AgTlKCl3 (space group No. 11) was studied in ML-r2SCAN+rVV10, where its mean lattice thermal conductivity with one isotope of each element at 300 K by the Boltzmann equation in r2SCAN equals 0.43 W/(m K).
Within ML-r2SCAN, the Ag11Ba(110) surface (space group No. 141) is found to have a work function of 3.54 eV.